rhombohedral Fe2MoO6 (#160), C dopant on an O site (C_O) | ML-HSE (remark: further charges may be stable) | transition level above valence band (+1/0): 2.54 eV
monoclinic Li2HgGeTeS3 (#8) | ML-GW (G0W0 from HSE06) | estimated band gap: 2.44 eV
Bi (01-12)/monolayer Bi2Se3 | ML-r2SCAN+rVV10 with HSE06 band edges (remark: this method failed a lab check) | electron barrier: -0.75 eV
CaHfO3/SrZr0.25Sn0.75O3 on KTaO3(001) | an ML model of a dielectric-dependent hybrid + spin-orbit coupling (remark: this method failed a lab check) | hole barrier from the first layer into the second: 0.28 eV
orthorhombic Cu3Zn13 (#38) | ML-r²SCAN | plasma frequency: 8.16 eV
tetragonal La2RhPt (#123), (102) slab | ML-r²SCAN | work function: 2.79 eV
BaS (100)/BaSnO3 (100) heterostructure, fit 3 | ML-r2SCAN+rVV10 with HSE06 band edges | valence offset (film less substrate): 1.48 eV
NaF (100)/BaHBr (001) heterostructure, fit 2 | ML-r2SCAN+rVV10 with HSE06 band edges | valence offset (film less substrate): -2.70 eV
NiP3 on AlN(0001) | ML-r²SCAN | interface energy: 2.02 J/m²
Mo3Se4S2 (P-6m2) | ML-r2SCAN and r2SCAN+rVV10 | static dielectric constant: 12.3
hexagonal Ba6In2Ti4O17 (#194) | ML-r²SCAN | formation energy: -3.09 eV/atom
Co (0001)/monolayer PbI2 | ML-r2SCAN+rVV10 | unrelaxed work of separation: 0.59 J/m²
tetragonal Sc4HfN5 (#139) | ML-GGA-PBEsol | resistivity at 300 K: 14.1 μΩ cm
tetragonal Mg2In8Ge5N5 (#82), (103) slab | ML-RPBE | adsorption energy of O by RPBE: -0.32 eV
trigonal KTi3N4 (#156), (10-13) slab | ML-r²SCAN | work function: 2.41 eV
orthorhombic Sc6Cu5Zn (#65), (131) slab | ML-r²SCAN | adsorption energy of H by r2SCAN: -0.98 eV